# Surrogate-model predictions for possibly hypothetical materials (not calculations)

formula  space group  theory  remark  minimum lattice thermal conductivity [W/(m K)]
monoclinic Ca$_{4}$Ni$_{4}$ScTe$_{5}$Zn$_{22}$  Cm, no. 8  ML-DFT (r2SCAN)  probably metallic, and in good metals electrons carry most of the heat  0.65
cubic CuRuS$_{3}$  Im$\bar{3}$, no. 204  ML-DFT (r2SCAN)  probably metallic, and in good metals electrons carry most of the heat  1.1
monoclinic Ca$_{2}$Na$_{3}$O$_{6}$Zr  C2/m, no. 12  ML-DFT (r2SCAN)  probably metallic, and in good metals electrons carry most of the heat  1.4
tetragonal BHfIr$_{2}$Si  I4mm, no. 107  ML-DFT (r2SCAN)  probably metallic, and in good metals electrons carry most of the heat  1.1
monoclinic Cu$_{5}$Y$_{5}$Zr$_{6}$  P2$_{1}$/c, no. 14  ML-DFT (r2SCAN)  probably metallic, and in good metals electrons carry most of the heat  0.62
tetragonal Fe$_{2}$OTa$_{3}$  I$\bar{4}$m2, no. 119  ML-DFT (r2SCAN)  probably metallic, and in good metals electrons carry most of the heat  1.0
SrMg4Au5  P4/mmm  ML-DFT (r2SCAN)  probably metallic, and in good metals electrons carry most of the heat  0.52
TbCo3B6Ir9  P1  ML-DFT (r2SCAN)  probably metallic, and in good metals electrons carry most of the heat  1.1